Machine-learning estimates, not calculations

carbon (C) in Fd-3m, (S_C + Se_C) complex; estimated HSE06 (remark: shallow levels aren't counted); Ec − ε(+/0): 2.47 eV